ML estimates for possibly hypothetical materials:

1. YAg contact to Si (100), with segregated Be: ML-DFT-r2SCAN interface energy E_int -0.22 J/m²
2. SrS (100)/MgSiAs2 (100) interface: ML-r2SCAN+rVV10 with HSE06 band edges VBO (SrS relative to MgSiAs2) -1.48 eV
3. Co0.78B0.13Ga0.09 glass: ML-DFT-r2SCAN (remark: a learned potential made the glass) ΔEf 0.04 eV/atom
4. PtGa2 contact to InAlP2 (110): ML-DFT-r2SCAN interface energy E_int 0.77 J/m²